Learned estimates of DFT results:

ML-DFT (r2SCAN) gives the (100) facet of GaZr2MoN5 (No. 119) a vacuum work function of 3.64 eV.